# Predictions of a model fitted to DFT for materials that may not exist (not calculations)

Task: estimate the ML-r²SCAN+rVV10 with HSE06 band edges result for a film of fcc Cu(110) on orthorhombic Cu<sub>2</sub>ZnSiS<sub>4</sub>(010) (remark: this method failed a lab check).
Answer: barrier height Φ<sub>Bn</sub> 1.39 eV

Q: What does ML-DD-RSH-CAM give for the Cr<sub>V</sub> defect in TaVSiO<sub>7</sub> (No. 198) (remark: further charges may be stable)?
A: The trap level E<sub>t</sub> − E<sub>v</sub> (1+/0) is 1.82 eV.

Task: estimate the ML-r²SCAN+rVV10 result for the (0001) BaAl<sub>2</sub> surface (No. 191).
Answer: electron work function 1.70 eV

Q: What does an ML model of a dielectric-dependent hybrid + SOC give for the interface of Ca<sub>x</sub>Pb<sub>1−x</sub>GeO<sub>3</sub> (x = 0.5) with PbTiO<sub>3</sub>, (001) orientation, at the in-plane lattice constant of LSAT (remark: this method failed a lab check)?
A: The electron barrier from the first layer into the second layer is 0.93 eV.

Task: estimate the ML-DFT-HSE06 result for Si<sub>32</sub>Sc<sub>4.4</sub>O<sub>49.6</sub>N<sub>14</sub> glass (remark: a learned potential made the glass).
Answer: estimated band gap including tail states 4.54 eV

Q: What does ML-DFT-r2SCAN give for TiAuMg<sub>2</sub> (No. 225)?
A: The bulk modulus K is 89 GPa.

Q: What does ML-r²SCAN+rVV10 give for Ta<sub>22.1</sub>Mg<sub>11.4</sub>O<sub>66.6</sub> glass (remark: a learned potential made the glass)?
A: The mass density is 6.90 g/cc.

Task: estimate the ML-DFT-r2SCAN result for amorphous In50As32Si18 oxide (remark: a learned potential made the glass).
Answer: dielectric constant κ (static) 11.0